# Predictions of a model fitted to DFT for known or invented materials

When the interface of K$_{0.5}$Na$_{0.5}$NbO$_{3}$ with KTa$_{0.25}$Nb$_{0.75}$O$_{3}$ on a (001) Ba$_{0.5}$Ca$_{0.5}$HfO$_{3}$ substrate is calculated with an ML model of a dielectric-dependent hybrid + spin-orbit coupling (remark: this method failed a lab check), the valence band step from KTa$_{0.25}$Nb$_{0.75}$O$_{3}$ to K$_{0.5}$Na$_{0.5}$NbO$_{3}$ is 0.09 eV.